Estimated by a model fitted to DFT

crystal  method  remark  ideal work of separation (W_sep) [J m⁻²]
Ag(111) on a CsAu(100) substrate  surrogate r2SCAN+rVV10  this method failed a lab check: work of separation  0.98
Pt2Si(100) on a Rb2HgO2(001) substrate  surrogate r2SCAN+rVV10  this method failed a lab check: work of separation  0.43
TaB2(10-11) on a SrN6(011) substrate  surrogate r2SCAN+rVV10  this method failed a lab check: work of separation  0.68
Mo5Ge3(110) on a V3B2(201) substrate  surrogate r2SCAN+rVV10  -  4.61
Pm-3m ScAl3(111) on Fm-3m Co2MnSn(111)  surrogate r2SCAN+rVV10  -  3.88
Nb3Si(110) on a TaO2(100) substrate  surrogate r2SCAN+rVV10  -  3.15
CoB(001) on a HfB12(111) substrate  surrogate r2SCAN+rVV10  -  5.43
P42/mnm TaO2(110) on R-3m SrSn2As2(0001)  surrogate r2SCAN+rVV10  -  0.6